Estimates for ideal, clean interfaces

Crystal  Theory  Remark  Work of separation [J/m²]
I4/mmm Y2BiO2(001) on I41/amd Sn(101)  ML-estimated r2SCAN+rVV10  -  2.1
TaS3(10-2) (P2_1/m)/ZnGeAs2(110) (I-42d) junction  ML-estimated r2SCAN+rVV10  this method failed a lab check: work of separation  0.24
CaNb2O6(100) (Pbcn)/InN(10-10) (P6_3mc) junction  ML-estimated r2SCAN+rVV10  -  1.21
Pca21 HfO2(100) on Fm-3m KCl(100)  ML-estimated r2SCAN+rVV10  -  0.45
Im-3m W(110) on P63/mmc Tm(0001)  ML-estimated r2SCAN+rVV10  -  3.71
Sr3SiO(100) (Pnma)/AlF3(11-20) (R-3c) junction  ML-estimated r2SCAN+rVV10  -  0.8
P4/mmm BaNb4O6(001) on Pn-3m SiC2N4(100)  ML-estimated r2SCAN+rVV10  this method failed a lab check: work of separation  1.33
P3112 V6C5(0001) on R3m InSe(0001)  ML-estimated r2SCAN+rVV10  this method failed a lab check: work of separation  1.13